Task: estimate the ML-r2SCAN+rVV10 result for an Au(001) coating on ZnWO4(010) (remark: this method failed a lab check).
Answer: separation work 0.6 J/m²

Task: estimate the ML-r2SCAN result for the neutral point defect V_C in triclinic C13H14N2 [P-1] (under carbon-rich conditions).
Answer: E_f 0.2 eV

Q: What does ML-r2SCAN give for the neutral point defect V_W in tetragonal CrMo3W4 [P4/mmm] (under tungsten-rich conditions)?
A: The E_f is 3.0 eV.

Q: What does ML-r2SCAN give for hexagonal Mg9Zn6InGePt2 [P-6m2]?
A: The predicted band gap is 0.0 eV.

Q: What does ML-r2SCAN+rVV10 with HSE06 band edges give for the TaN(110)/1L PbI2 junction (remark: this method failed a lab check)?
A: The electron injection barrier is 1.0 eV.

Task: estimate the ML-r2SCAN result for LuNa(SO4)2 [P21/m].
Answer: electronic contribution to the dielectric constant 2.6

Task: estimate the ML-HSE06 + spin-orbit coupling result for Si/HgZnSe (Hg content 31.25%), pseudomorphic on Si0.3125Ge0.6875(001) (remark: this method failed a lab check).
Answer: valence-band edge of Si above that of Hg0.3125Zn0.6875Se 0.3 eV

Q: What does ML-r2SCAN+rVV10 give for trigonal AlCaGeH [P3m1]?
A: The directionally averaged lattice thermal conductivity κ_l at 300 K for a monoisotopic composition (Peierls–Boltzmann equation, r2SCAN) is 7 W/(m·K).